Within ML-r2SCAN+rVV10, ordered GeSb$_{0.5}$As$_{1.5}$ in Pmc2$_{1}$ is found to have a predicted E$_{gap}$ of 0.73 eV.

Within ML-HSE06, the (131) surface of Mg$_{5}$P$_{8}$ in C2/m (from the bulk band edges) is found to have a valence band maximum below the vacuum level of 5.22 eV.

Within ML-r2SCAN+rVV10, a-In–Si–Te–Se (11 at.% In, 10 at.% Si, 48 at.% Te and 31 at.% Se) (remark: a learned potential made the glass) is found to have a formation energy of -0.17 eV atom⁻¹.

amorphous Fe–W–Si–B alloy (67 at.% Fe, 12 at.% W, 13 at.% Si and 8 at.% B) was studied in ML-r2SCAN (remark: a learned potential made the glass), where its formation energy equals 0.07 eV atom⁻¹.